Predictions of a model fitted to DFT for real and hypothetical materials:

[ML-r2SCAN+rVV10] monoclinic Rb3SmP2S8 (#14) (remark: 4f levels left out): predicted E_gap = 2.63 eV
[ML-r2SCAN+rVV10] AuSn2P (P4/mmm): plasma frequency ωp = 7.98 eV
[an ML model of the study of adsorption in HSE06 (starting from r2SCAN's structures)] trigonal Au2In2Sn (01-11) surface (#164): hybrid-DFT (HSE06) adsorption energy for *H = 0.26 eV
[ML-r2SCAN+rVV10 with HSE06 band edges] KErTe2(11-20) [R-3m] contacted by PdGa(100) [P213], coincidence cell 4 (remark: this method failed a lab check; 4f levels left out): n-type barrier height = 0.85 eV
[ML-HSE06+SOC] interface of Ge0.9375Si0.0625 with Ge0.78125Si0.21875 (substrate: Si0.125Ge0.875(001)) (remark: this method failed a lab check): conduction-band edge of Si0.21875Ge0.78125 above that of Si0.0625Ge0.9375 = -0.03 eV
[ML-r²SCAN] Ta alloyed with B (T = 800 K): free energy of solute segregation to grain boundaries = -2.56 eV
[ML-r²SCAN] monoclinic Al2ScGaO6 (1 1 2) surface (#14): IP = 6.98 eV
[ML-r²SCAN] orthorhombic MgCdZrO4 (#74): mh = 2.15 m0